SnMoS₄ in No. 160, temperature: 300 by ML-r²SCAN+rVV10 → mean lattice thermal conductivity with one isotope of each element at 300 K by the Boltzmann equation in r2SCAN 30.9 W/(m K)
KPbFeS4 in P21, at 300 K by ML-r2SCAN meta-GGA → isotopically pure lattice thermal conductivity 0.56 W/(m K)
MnIr₂S₄ in No. 227, at a temperature of 300 K by ML-r2SCAN meta-GGA → isotopically pure lattice thermal conductivity 25.9 W/(m K)
AgNb₃O₈ in No. 72, at a temperature of 300 K by ML-r2SCAN meta-GGA → isotopically pure lattice thermal conductivity 2.05 W/(m K)
AgNiCoO₄ in No. 4, at a temperature of 300 K by ML-r²SCAN+U → isotopically pure lattice thermal conductivity 32.1 W/(m K)
Ba₂Si₅N₈ in No. 9, at a temperature of 300 K by ML-r2SCAN meta-GGA → isotopically pure lattice thermal conductivity 12.8 W/(m K)
Ga₂SiO₅ in No. 143 by ML-r²SCAN+rVV10 → mean lattice thermal conductivity with one isotope of each element at 300 K by the Boltzmann equation in r2SCAN 7.2 W/(m K)
Rb₃CuTe₂ in No. 167, at a temperature of 300 K by ML-r²SCAN+rVV10 → isotopically pure lattice thermal conductivity 0.67 W/(m K)
TmCuO2 in R-3m, temperature: 300 by ML-r2SCAN meta-GGA → mean lattice thermal conductivity with one isotope of each element at 300 K by the Boltzmann equation in r2SCAN 22.1 W/(m K)
Sr5Ca5V2P8 in P41, temperature: 300 by ML-r2SCAN meta-GGA → mean lattice thermal conductivity with one isotope of each element at 300 K by the Boltzmann equation in r2SCAN 1.89 W/(m K)
Sr₂LaScO₅ in No. 113, at a temperature of 300 K by ML-r2SCAN meta-GGA → isotopically pure lattice thermal conductivity 2.13 W/(m K)
Na₂ScAlS₄ in No. 10, at a temperature of 300 K by ML-r2SCAN meta-GGA → isotopically pure lattice thermal conductivity 3.7 W/(m K)
TiSnF6 in P-1, at 300 K by ML-r²SCAN+U → isotopically pure lattice thermal conductivity 1.06 W/(m K)
YGe₇S₈O in No. 19, at a temperature of 300 K by ML-r2SCAN meta-GGA → isotopically pure lattice thermal conductivity 0.93 W/(m K)
BeTcSnAsP₄ in No. 12, at a temperature of 300 K by ML-r2SCAN meta-GGA → isotopically pure lattice thermal conductivity 15.9 W/(m K)
MgBiGaO4 in Pmn21, at 300 K by ML-r2SCAN meta-GGA → isotopically pure lattice thermal conductivity 4.7 W/(m K)